Estimates for ideal, clean interfaces

TiN(001)–Li2O(111) (antifluorite structure) interface by ML-predicted r2SCAN+rVV10 (remark: this method failed a lab check: a work of adhesion's change between two substrates) => work of separation (WoS) 0.9 J/m²
Nb2Se(001) (C2/m)/TmAu(110) (Pm-3m) by ML-predicted r2SCAN+rVV10 => work of interfacial separation 1.8 J/m²
PaIr3(110) (Pm-3m)/CaZrO3(001) (Pnma) by ML-predicted r2SCAN+rVV10 (remark: this method failed a lab check: work of separation) => work of interfacial separation 2.4 J/m²
Nb3Pt(110) (Pm-3n)/Al(100) (Fm-3m) by ML-predicted r2SCAN+rVV10 => work of interfacial separation 4 J/m²